Estimated by a model fitted to DFT

According to estimated r2SCAN+rVV10, Sc(0001) on PbWO4(001) (scheelite structure) (remark: this method failed a lab check: a work of adhesion's change between two substrates) has a W_sep of 2.7 J/m2.